Rough figures, taken from calculations and perturbed at random.

In approximate HSE, the migration energy for two-dimensional diffusion in the (0 0 1) plane associated with migration of the In$_\text{Be}$–Va$_\text{Be}$ pair in beryllium oxide (P6$_{3}$mc, wurtzite, charge state -1) is 2.07 eV.
Checked the approximate HSE 3D migration energy barrier E$_{m}$ for Zr migration by the vacancy mechanism in BAs (F-43m, zinc-blende, on B's site, paired with a vacancy of B, charge -2) and got 3.16 eV.
The approximate HSE E$_{mig}$ along [0 0 1] for Cl migration by the interstitial mechanism in GeO2 (P3121, α-quartz, charge -1) is about 0.24 eV.
Based on approximate r²SCAN, the migration energy for two-dimensional diffusion in the (1 1 1) plane for interstitial C diffusion in calcium fluoride (Fm$\bar{3}$m, fluorite-type, charge state -2, unpaired electrons: 2) (remark: In r2SCAN a form with the displaced host atom further from the guest, or the host further rearranged, lies up to 0.3 eV below the lowest compact form) is estimated at 0.66 eV.
Result for interstitial Hf diffusion in magnesium oxide (Fm$\bar{3}$m, rock-salt, charge state +2, unpaired electrons: 2) (remark: If the spin changes on the way, to 0 unpaired electrons, the barrier in r2SCAN could be as low as 0.82 eV; If the spin changes on the way, to 0 unpaired electrons, the barrier in HSE06 could be as low as 0.78 eV), approximate HSE level, 3D migration energy barrier E$_{m}$: 1.47 eV.
[approximate HSE] The E$_{mig}$ along [0 0 1] for interstitial Mn diffusion in disilicon dinitride oxide (Cmc2$_{1}$, orthorhombic, charge state +2, unpaired electrons: 5) is 0.55 eV.
Density functional theory with approximate r²SCAN puts the 3D migration energy barrier E$_{m}$ for interstitial Al diffusion in hafnium silicate (I4$_{1}$/amd, zircon-type, charge state +1) at about 2.19 eV.
Density functional theory with approximate r²SCAN puts the E$_{mig}$ along [0 0 1] for interstitial Co diffusion in tin dioxide (P4$_{2}$/mnm, rutile, charge state +3) (remark: At the highest saddle the closed shell isn't the lowest electronic state; If the spin changes on the way, to 2 unpaired electrons, the barrier in r2SCAN could be as low as 1.11 eV; If the spin changes on the way, to 2 unpaired electrons, the barrier in HSE06 could be as low as 0.92 eV; If the spin changes on the way, to 4 unpaired electrons, the barrier in r2SCAN in the smaller cell could be as low as 1.18 eV) at 2.4 eV.
We consider He migration by the interstitial mechanism in NiSi2 (Fm-3m, fluorite-type), for which the approximate r²SCAN 3D migration energy barrier E$_{m}$ is 3.41 eV.
For interstitial Hf diffusion in indium phosphide (F$\bar{4}$3m, zinc-blende, charge state +4), the 3D migration energy barrier E$_{m}$ expected from approximate HSE is 2.60 eV.
For a system consisting of Pt migration by the interstitial mechanism in SnO2 (P42/mnm, rutile, charge +2), the approximate r²SCAN E$_{mig}$ along [0 0 1] is about 0.73 eV.
Based on approximate r²SCAN, the 3D migration energy barrier E$_{m}$ for interstitial N diffusion in silica (P3$_{2}$21, α-quartz, charge state -1) (remark: The lowest form's or the saddle's largest moves, in the smaller cell and then in HSE06, add up to over 0.8 Å, so HSE06's value is less sure) is estimated at 1.12 eV.
This section concerns migration of the Zr$_\text{Y}$–Va$_\text{Y}$ pair in yttrium oxyfluoride (R$\bar{3}$m, rhombohedral, charge state -2) (remark: In r2SCAN the search met a form with two or more host atoms on other elements' sites, 3.0 eV under the path's top), whose migration energy for two-dimensional diffusion in the (0 0 1) plane in approximate r²SCAN is about 3.96 eV.
